A fitted model's guesses for real and hypothetical materials:

1. intermetallic NaSrTlSn [R3]: ML-r²SCAN estimated smallest valence-to-conduction band separation at the same k-point 0.56 eV
2. K4LaVPS8 [C222]: ML-r2SCAN+rVV10 estimated smallest valence-to-conduction band separation at the same k-point 0.93 eV
3. magnesium platinum oxide (MgPtO3) [Cc]: ML-HSE06 estimated smallest valence-to-conduction band separation at the same k-point 3.02 eV
4. ordered K0.5Na0.5MnI2 [I222]: ML-r2SCAN+rVV10 estimated smallest valence-to-conduction band separation at the same k-point 2.95 eV
5. Ba2Mn(PO4)2 [C2/m]: ML-r²SCAN estimated smallest valence-to-conduction band separation at the same k-point 3.73 eV
6. lithium lead cadmium oxide (Li6PbCd2O6) [R-3]: ML-r²SCAN estimated smallest valence-to-conduction band separation at the same k-point 2.94 eV
7. MnFe2WO6 [P1]: ML-r2SCAN+U estimated smallest valence-to-conduction band separation at the same k-point 1.54 eV
8. Ti3O3N2 [Cmc21]: ML-r²SCAN estimated smallest valence-to-conduction band separation at the same k-point 2.18 eV
9. Ag2MgSiO4 [I41/acd]: ML-HSE06 estimated smallest valence-to-conduction band separation at the same k-point 2.42 eV
10. NaGeOBr3 [Cmmm]: ML-r²SCAN estimated smallest valence-to-conduction band separation at the same k-point 2.72 eV
11. scandium vanadium oxide (ScV3O9) [C2/c]: ML-r2SCAN+U estimated smallest valence-to-conduction band separation at the same k-point 2.95 eV
12. CsHSeO4 [P21/c]: ML-HSE06 estimated smallest valence-to-conduction band separation at the same k-point 6.07 eV
13. MnVZn2Cd2Br12 [P-1]: ML-HSE06 estimated smallest valence-to-conduction band separation at the same k-point 2.51 eV
14. strontium lanthanum tantalum oxide (SrLaTaO5) [P-1]: ML-HSE06 estimated smallest valence-to-conduction band separation at the same k-point 5.18 eV
15. calcium manganese bromide (Ca2MnBr6) [C2/m]: ML-r2SCAN+U+rVV10 estimated smallest valence-to-conduction band separation at the same k-point 4.12 eV
16. lanthanum cobalt nickel oxide (LaCoNi2O6) [P1]: ML-HSE06 estimated smallest valence-to-conduction band separation at the same k-point 1.60 eV
17. lanthanum molybdenum tungsten oxide (La6Mo2WO18) [P-421m]: ML-HSE06 estimated smallest valence-to-conduction band separation at the same k-point 4.47 eV
18. MnSiGe4Te3S2 [Pca21]: ML-r2SCAN+rVV10 estimated smallest valence-to-conduction band separation at the same k-point 0.78 eV
19. La3TiZn3Sb3C2O9 [P-1]: ML-r2SCANh estimated smallest valence-to-conduction band separation at the same k-point 1.12 eV
20. gadolinium yttrium lutetium fluoride (Gd5Y3Lu2F30) [P-1]: ML-HSE06 estimated smallest valence-to-conduction band separation at the same k-point 8.99 eV
21. AgCrTiS4 [Ima2]: ML-r²SCAN estimated smallest valence-to-conduction band separation at the same k-point 0.37 eV
22. VB2O5 [C2]: ML-r2SCAN+U estimated smallest valence-to-conduction band separation at the same k-point 1.67 eV
23. Se16O25 [R3]: ML-HSE06 estimated smallest valence-to-conduction band separation at the same k-point 3.47 eV
24. calcium titanium oxide (Ca2Ti3O8) [C2/m]: ML-r²SCAN estimated smallest valence-to-conduction band separation at the same k-point 3.41 eV
25. Sn16H40Br6Zn4O5 [I-4]: ML-r2SCAN+rVV10 estimated smallest valence-to-conduction band separation at the same k-point 2.92 eV
26. tusionite (MnSn(BO3)2): ML-HSE06 estimated smallest valence-to-conduction band separation at the same k-point 4.31 eV
27. RbSeO4 [Cccm]: ML-r²SCAN estimated smallest valence-to-conduction band separation at the same k-point 2.71 eV
28. SrAg2AsF8 [P1]: ML-r2SCAN+U estimated smallest valence-to-conduction band separation at the same k-point 0.94 eV
29. barium manganese tungsten oxide (Ba2MnWO6) [C2/m]: ML-HSE06 estimated smallest valence-to-conduction band separation at the same k-point 3.22 eV
30. C9H12CuIn2O7 [P-1]: ML-r2SCAN+rVV10 estimated smallest valence-to-conduction band separation at the same k-point 2.05 eV
31. cesium sodium copper telluride (Cs2NaCuTe2) [Pccm]: ML-HSE06+D3 estimated smallest valence-to-conduction band separation at the same k-point 2.61 eV
32. cesium copper hafnium sulfide (CsCuHfS3) [Pnma]: ML-HSE06 estimated smallest valence-to-conduction band separation at the same k-point 1.60 eV